Within ML-DFT (r2SCAN), orthorhombic Tb1 Ti2 (space group Cmcm, orthorhombic) is found to have an elastic constant C44 of 29.7 GPa.